Estimated by a model fitted to DFT

* bulk 2H-WSe2, W at a site normally held by Se in the first coordination shell of the C-on-W substitution: ML-estimated HSE06 (remark: shallow levels aren't counted) transition level below conduction band (-1/-2) 0.4 eV
* wurtzite AlN (space group P63mc), Mg_Al-Li_i complex: ML-estimated HSE06 binding energy (positive if they attract) (Mg_Al(-1) + Li_i(+1) → Mg_Al–Li_i(0)) 0.81 eV
* 4H-SiC, Ge on C's site next to Sc on Si's site: ML-predicted HSE06 binding energy of the pair in charge state +2 1.18 eV
* beta-Si3N4, complex of Ca in place of one Si atom and Sn replacing a Si atom: surrogate HSE06 fixed-charge binding energy (q = -2) -0.06 eV
* Si2N2O, Be_int carrying total charge 0, orthorhombic: ML-estimated HSE06 migration energy 1.2 eV
* cubic Y2O3 (space group Ia-3), Cu_i interstitial paired with an extra, interstitial Fe atom: ML-HSE06 (remark: shallow levels aren't counted) transition level for +4/+3 relative to the VBM 1.39 eV
* Si (space group Fd-3m), As_Si–V_Si pair carrying total charge -2, diamond-cubic: surrogate r2SCAN hopping barrier for long-range diffusion 1.13 eV
* MgO (space group Fm-3m), Al on Mg's site next to As on Mg's site: estimated HSE06 (remark: shallow levels aren't counted) transition level above valence band (+4/+3) 1.74 eV
* InGaZnO4 (space group P2/m), Zn monovacancy immediately neighbouring Y substituting for Ga, an ordered alloy: surrogate HSE06 binding energy (positive if they attract) (Y_Ga(0) + v_Zn(-2) → Y_Ga–v_Zn(-2)) 0.34 eV
* zinc-blende InP, N on P's site next to Ti on In's site: estimated HSE06 (remark: shallow levels aren't counted) +1/0 thermodynamic level (from VBM) 0.81 eV
* germanium, Nb_i^0: ML-estimated r2SCAN migration energy 1.55 eV
* tungstenite (WS2) (space group P63/mmc), C on S's site next to Zn on W's site: surrogate HSE06 (remark: shallow levels aren't counted) position of the 0/-1 level above the VBM 0.57 eV